{"compound": "PbCa2O4", "space_group": "P-3", "method": "ML-DD-RSH-CAM with spin-orbit coupling", "predicted electronic band gap [eV]": 4.17}